Calculated results with some random noise added

1. HfO2 (space group Pca21), Al on Hf's site next to Ti on Hf's site: approximate HSE06 (remark: the host may rearrange around Al_Hf–Ti_Hf(+1)) energy of the +1/0 transition above the valence band top 0.54 eV
2. Hf0.5Zr0.5O2 in hafnia's polar orthorhombic form, with Hf and Zr in alternate (001) planes, Mg on Hf's site next to Ta on Hf's site: approximate HSE06 (remark: some electrons of Mg_Hf–Ta_Hf(-5) may be the host's own; Mg_Hf–Ta_Hf(-5) may not be converged) ε(-2/-5) − E_V 5.27 eV